Estimates for ideal, clean interfaces

Crystal, Functional, Work of separation [J/m²]
BaZnOS(010) on LiO(101̄0), estimated r2SCAN+rVV10, 0.42
Ag(111) on V₃Sn(100), estimated r2SCAN+rVV10, 2.29
MgSiN₂(010) on polar orthorhombic ZrO₂(100), estimated r2SCAN+rVV10, 3.02
ErAs(100) on Ta₅B₆(111), estimated r2SCAN+rVV10, 2.31